Properties predicted by machine learning for possibly hypothetical materials (not simulated directly)

[ML-r2SCAN] Sr₂Ga₂Sn₃ [C2/m]: absorption cross section per particle volume (C_abs/V) for a small sphere immersed in water, 700 to 1350 nm = 4.51 μm²/μm³
[ML-r2SCAN] SrRhGeH [P4/mmm]: absorption cross section per particle volume (C_abs/V) for a small sphere immersed in water, 700 to 1350 nm = 6.11 μm²/μm³
[ML-r2SCAN] CaHg2In2 [C2/m]: absorption cross section per particle volume (C_abs/V) for a small sphere immersed in water, 700 to 1350 nm = 3.72 μm²/μm³
[ML-r²SCAN+rVV10] La3ZrSe [C2/m]: absorption cross section per particle volume (C_abs/V) for a small sphere immersed in water, 700 to 1350 nm = 4.66 μm²/μm³
[ML-r2SCAN] Ni₆Co₂N [I4/mmm]: absorption cross section per particle volume (C_abs/V) for a small sphere immersed in water, 700 to 1350 nm = 3.94 μm²/μm³
[ML-r2SCAN] La₃Pt₂Sn₃ [Cmcm]: absorption cross section per particle volume (C_abs/V) for a small sphere immersed in water, 700 to 1350 nm = 5.55 μm²/μm³
[ML-r2SCAN] Ta₄V₂Bi [R3̄m]: absorption cross section per particle volume (C_abs/V) for a small sphere immersed in water, 700 to 1350 nm = 3.95 μm²/μm³
[ML-r2SCAN] SbAs4 [P21/c]: absorption cross section per particle volume (C_abs/V) for a small sphere immersed in water, 700 to 1350 nm = 3.56 μm²/μm³